ML estimates for materials that may not exist (not calculations).

[an ML model of a dielectric-dependent hybrid + SOC] PbZr0.25Ti0.75O3/BiScO3 on Sr0.5Pb0.5Zr0.5Ti0.5O3(001) (remark: this method failed a lab check): electron barrier from the first layer into the second = 0.93 eV
[an ML model of a dielectric-dependent hybrid + SOC] SrxCa1−xSnO3 (x = 0.5)/KTaO3 interface on a (001) Ba0.5Pb0.5Sn0.5Ti0.5O3 substrate (remark: this method failed a lab check): electron barrier from the first layer into the second = -0.28 eV
[an ML model of a dielectric-dependent hybrid + SOC] SrSnO3/BaHfxSn1−xO3 (x = 0.75) interface on a (001) GdScO3 substrate (remark: this method failed a lab check): electron barrier from the first layer into the second = 2.02 eV
[an ML model of a dielectric-dependent hybrid + SOC] NaTaxSb1−xO3 (x = 0.25)/AgTaO3 interface on a (001) SrTiO3 substrate (remark: this method failed a lab check): electron barrier from the first layer into the second = 0.20 eV
[an ML model of a dielectric-dependent hybrid + SOC] KTa0.5Nb0.5O3/BiAlO3 on KTaO3(001) (remark: this method failed a lab check): electron barrier from the first layer into the second = -0.07 eV
[an ML model of a dielectric-dependent hybrid + SOC] SrSnO3/SrZrxTi1−xO3 (x = 0.25) interface on a (001) SrTiO3 substrate (remark: this method failed a lab check): electron barrier from the first layer into the second = -0.22 eV
[an ML model of a dielectric-dependent hybrid + SOC] PbSnxTi1−xO3 (x = 0.5)/BaxSr1−xTiO3 (x = 0.5) interface on a (001) Ba0.5Pb0.5TiO3 substrate (remark: this method failed a lab check): electron barrier from the first layer into the second = -0.44 eV
[an ML model of a dielectric-dependent hybrid + SOC] Ba0.5Sr0.5Zr0.25Ge0.75O3/SrSnO3 interface on a (001) SrTiO3 substrate (remark: this method failed a lab check): electron barrier from the first layer into the second = -0.36 eV
[an ML model of a dielectric-dependent hybrid + SOC] LaGa0.75In0.25O3/Sr0.5Ca0.5ZrO3 on SrTiO3(001) (remark: this method failed a lab check): electron barrier from the first layer into the second = -0.02 eV
[an ML model of a dielectric-dependent hybrid + SOC] Ba0.5Sr0.5ZrO3/La0.5Bi0.5InO3 on KTaO3(001) (remark: this method failed a lab check): electron barrier from the first layer into the second = -0.25 eV
[an ML model of a dielectric-dependent hybrid + SOC] β-(AlxGa1−x)2O3 (x = 0.125)/β-Al0.75In0.5Ga0.75O3 interface on a (010) β-Al0.75Ga1.25O3 substrate (remark: this method failed a lab check): electron barrier from the first layer into the second = -0.38 eV
[an ML model of a dielectric-dependent hybrid + SOC] β-(AlxIn1−x)2O3 (x = 0.75)/β-Ga2O3 interface on a (010) β-Al0.25Ga1.75O3 substrate (remark: this method failed a lab check): electron barrier from the first layer into the second = -0.80 eV
[an ML model of a dielectric-dependent hybrid + SOC] β-(AlxGa1−x)2O3 (x = 0.375)/β-Sc2O3 interface on a (−201) β-Al1.25Ga0.75O3 substrate (remark: this method failed a lab check): electron barrier from the first layer into the second = 0.61 eV
[an ML model of a dielectric-dependent hybrid + SOC] KTaO3/PbZrO3 interface on a (001) BaSn0.5Ti0.5O3 substrate (remark: this method failed a lab check): electron barrier from the first layer into the second = 0.58 eV
[an ML model of a dielectric-dependent hybrid + SOC] SrTiO3/LaAl0.25Sc0.75O3 on PrScO3(001) (remark: this method failed a lab check): electron barrier from the first layer into the second = 2.57 eV
[an ML model of a dielectric-dependent hybrid + SOC] KTaO3/PbHfO3 interface on a (001) Ba0.5Sr0.5Zr0.25Hf0.75O3 substrate (remark: this method failed a lab check): electron barrier from the first layer into the second = 0.55 eV
[an ML model of a dielectric-dependent hybrid + SOC] β-Al0.75In0.25GaO3/β-Al0.5In0.25Ga1.25O3 on β-Ga2O3(010) (remark: this method failed a lab check): electron barrier from the first layer into the second = -0.29 eV
[an ML model of a dielectric-dependent hybrid + SOC] β-(AlxGa1−x)2O3 (x = 0.75)/β-(AlxGa1−x)2O3 (x = 0.375) interface on a (010) β-Al0.5In0.25Ga1.25O3 substrate (remark: this method failed a lab check): electron barrier from the first layer into the second = -0.69 eV
[an ML model of a dielectric-dependent hybrid + SOC] K0.5Na0.5SbO3/K0.5Na0.5NbO3 on CaHfO3(001) (remark: this method failed a lab check): electron barrier from the first layer into the second = 1.33 eV
[an ML model of a dielectric-dependent hybrid + SOC] β-Al0.25In0.25Ga1.5O3/β-(AlxGa1−x)2O3 (x = 0.375) interface on a (−201) β-Al0.25Ga1.75O3 substrate (remark: this method failed a lab check): electron barrier from the first layer into the second = 0.50 eV
[an ML model of a dielectric-dependent hybrid + SOC] β-Al0.5In0.25Ga1.25O3/β-Al1.25Ga0.75O3 on β-Al0.25Ga1.75O3(010) (remark: this method failed a lab check): electron barrier from the first layer into the second = 1.10 eV
[an ML model of a dielectric-dependent hybrid + SOC] β-Al0.75In0.25GaO3/β-Al1.25In0.25Ga0.5O3 on β-Al0.5Ga1.5O3(001) (remark: this method failed a lab check): electron barrier from the first layer into the second = 0.23 eV
[an ML model of a dielectric-dependent hybrid + SOC] PbHfxSn1−xO3 (x = 0.25)/BaSnO3 interface on a (001) Sr0.5Pb0.5Zr0.5Sn0.5O3 substrate (remark: this method failed a lab check): electron barrier from the first layer into the second = -1.51 eV
[an ML model of a dielectric-dependent hybrid + SOC] β-Al0.25In0.25Ga1.5O3/β-AlIn0.25Ga0.75O3 on β-Ga2O3(010) (remark: this method failed a lab check): electron barrier from the first layer into the second = 0.63 eV